Surrogate-model predictions

A complex of silicon replacing a tin atom and a vacant tin site in litharge-type SnO was studied in surrogate HSE06, where its binding energy (positive if they attract) (Si_Sn(0) + v_Sn(-2) + h⁺ → Si_Sn–v_Sn(-1)) equals 0.4 eV.
Interstitial Cr with one Ti atom in an interstitial position as its nearest neighbour in tetragonal SrTiO3 in I4/mcm was studied in ML-predicted HSE06, where its complex binding energy, Cr_i(+3) + Ti_i(+4) → Cr_i–Ti_i(+7) equals -0.46 eV.
As on Si's site next to In on Ge's site in zinc-blende SiGe (an ordered alloy) was studied in ML-estimated HSE06, where its binding energy (positive if they attract) (Fermi level at mid-gap) equals 0.65 eV.
A niobium atom occupying a hafnium site paired with a copper atom at an interstitial site in m-HfO2 was studied in ML-HSE06 (remark: shallow levels aren't counted), where its +2/+1 transition level relative to the CBM (downward) equals 2.26 eV.
Within surrogate r2SCAN, mobile interstitial Sc [+3] in GaN in P63mc (wurtzite) is found to have a migration enthalpy of 1.57 eV.
Within ML-estimated HSE06, Ca at a site normally held by Si in the first coordination shell of S at a site normally held by O in quartz (SiO2) in P3221 is found to have a binding energy (positive if they attract) (Ca_Si(0) + S_O(+1) → Ca_Si–S_O(+1)) of 4.86 eV.
Within surrogate HSE06, Ru interstitial carrying total charge +1 in ZrO2 (tetragonal) is found to have an energy barrier for diffusion (excluding formation) of 2.26 eV.
Within surrogate HSE06, C interstitial carrying total charge +4 in InP (zinc-blende) is found to have an energy barrier for diffusion (excluding formation) of 1.85 eV.
Fe at a site normally held by Al immediately neighbouring one Li atom in place of a host Al atom in wurtzite AlN was studied in surrogate HSE06 (remark: shallow levels aren't counted), where its ε(-1/-2) above the valence band maximum equals 1.94 eV.
The C_O-Ta_In pair in bixbyite In2O3 was studied in ML-predicted HSE06 (remark: shallow levels aren't counted), where its thermodynamic +1/0 level above the valence band equals 2.36 eV.
Within ML-predicted HSE06, Re on the Zn site paired with a Zn vacancy carrying total charge +3 in ZnO (wurtzite) is found to have a long-range migration barrier of 2.37 eV.
Within ML-estimated HSE06, a single Pt atom replacing Si and the P-on-C substitution on neighbouring sites in 3C-SiC in F-43m is found to have a binding energy (Fermi level at the valence band's top) of 0.06 eV.